Output of a DFT surrogate

Calculations on the Al0.875Ga0.125As0.9375Sb0.0625/In0.375Ga0.625As0.4375Sb0.5625 heterojunction, pseudomorphic on GaAs(110) with ML-HSE06 + spin-orbit coupling (remark: this method failed a lab check) yield an electron barrier from the first layer into the second of -0.30 eV.